Surrogate-model predictions for known or invented materials

crystal	space group	functional	CBM effective mass [m_e]
C14H14OIr	P-1	ML-r²SCAN+rVV10	6.7
In<sub>3</sub>Y<sub>2</sub>LaTe<sub>6</sub>	C2/m	ML-r²SCAN+rVV10	0.62